* HfZrO$_{4}$ in P$\bar{1}$, triclinic, interstitial B atom ($\mathrm{B_{i}}$): an ML model of the study of a defect (r2SCAN, against HSE06's band edges) (remark: further charges may be stable) defect formation enthalpy at mid-gap E$_{F}$ under the growth conditions most favourable to the defect -0.32 eV
* Si3SeS5 in C2/m, F on Se's site: an ML model of the study of a defect (r2SCAN, against HSE06's band edges, with one trapped carrier's self-interaction removed) (remark: further charges may be stable) defect formation enthalpy at mid-gap E$_{F}$ under the growth conditions most favourable to the defect 1.70 eV
* B1 MgO, N at the O position ($\mathrm{N_{O}}$), at the defect's most favorable μ limit: ML-r2SCAN with HSE06 band edges (remark: further charges may be stable) energy of defect formation with the Fermi level at the gap centre 1.12 eV
* La3CuSnSe7 in P63, Al on Sn's site, in the growth that favours it most: ML-r2SCAN+rVV10 with HSE06 band edges (remark: further charges may be stable) energy of defect formation with the Fermi level at the gap centre -0.31 eV
* ZnSiAsP in Cc, monoclinic, Nb at the Si position ($\mathrm{Nb_{Si}}$), at the defect's most favorable μ limit: ML-r2SCAN with HSE06 band edges (remark: further charges may be stable) energy of defect formation with the Fermi level at the gap centre 2.36 eV
* InSb in F$\bar{4}$3m, cubic, Mg at the In position ($\mathrm{Mg_{In}}$), at the defect's most favorable μ limit: ML-r2SCAN+rVV10 with HSE06 band edges (remark: further charges may be stable) energy of defect formation with the Fermi level at the gap centre 0.40 eV
* ZnP2S6 in C2/c, Br on S's site, in the growth that favours it most: ML-r2SCAN with HSE06 band edges (remark: further charges may be stable) energy of defect formation with the Fermi level at the gap centre 1.48 eV
* CdSbS2Cl in Pnma, As on Sb's site, in the growth that favours it most: ML-r2SCAN with HSE06 band edges (remark: further charges may be stable) energy of defect formation with the Fermi level at the gap centre 0.22 eV
* SiHSeF in Pm, P on Si's site, in the growth that favours it most: ML-r2SCAN+rVV10 with HSE06 band edges (remark: further charges may be stable) energy of defect formation with the Fermi level at the gap centre 1.58 eV
* Ge$_{2}$SSe in Pm, monoclinic, Se self-interstitial ($\mathrm{Se_{i}}$), at the defect's most favorable μ limit: ML-r2SCAN+rVV10 with HSE06 band edges (remark: further charges may be stable) energy of defect formation with the Fermi level at the gap centre 1.59 eV
* Be$_{2}$Si$_{2}$As$_{3}$P in C2, monoclinic, N at the Si position ($\mathrm{N_{Si}}$), at the defect's most favorable μ limit: ML-r2SCAN with HSE06 band edges (remark: further charges may be stable) energy of defect formation with the Fermi level at the gap centre 3.94 eV
* ZnWO4 in P2/c, Co on W's site, in the growth that favours it most: ML-r2SCAN with HSE06 band edges (remark: further charges may be stable) energy of defect formation with the Fermi level at the gap centre 2.75 eV